# Output of a DFT surrogate for materials that may not exist (not first-principles results)

## CaMoO4 (P2/c)
ML-r2SCANh, of the electrons alone, at long wavelengths results
optical birefringence: 0.143

## Cs₇Mn₄P₇S₂₃SeW (P2₁/c)
ML-r2SCAN+rVV10 and HSE06 results
optical birefringence: 0.176

## Ag₃FSe (R3)
ML-HSE06 results
optical birefringence: 0.043

## Mo₂O₈Sn (C2/c)
ML-HSE06, of the electrons alone, at long wavelengths results
optical birefringence: 0.162